Machine-learning estimates for possibly hypothetical materials (not first-principles results).

With ML-r2SCAN meta-GGA, we obtain for orthorhombic Ga4AlRu3 [Pmmm] a total magnetic moment per atom of 0.000 μB per atom. With ML-r2SCAN meta-GGA, we obtain for orthorhombic RhNi2Ge [Fmmm] a bulk modulus of 216 GPa. Calculations on La5Sc5Ge3P3 [R-3m] with ML-r2SCAN meta-GGA yield a VLT (10 nm film) of 32.9 %. With ML-r2SCAN+rVV10 shifted to the HSE06 gap, we obtain for monoclinic ReOF4 (rhenium oxytetrafluoride) [C2/c] a zero-frequency electronic refractive index of 1.73.